Learned estimates of DFT results for real and hypothetical materials.

ML-r2SCAN+U run on Ga3FeSr2O8 in P21 (remark: without LO-TO splitting) finished: highest-frequency Γ mode without LO–TO splitting = 780 cm-1
ML-r2SCAN+U run on Hf2Zn2BaO7 in I4/mmm (remark: without LO-TO splitting) finished: highest-frequency Γ mode without LO–TO splitting = 719 cm-1
ML-r2SCAN+U run on Cr2NiBaO8 in R-3 (remark: without LO-TO splitting) finished: highest-frequency Γ mode without LO–TO splitting = 962 cm-1
ML-r2SCAN meta-GGA run on RuGaTaBaF12 in R-3m (remark: without LO-TO splitting) finished: highest-frequency Γ mode without LO–TO splitting = 674 cm-1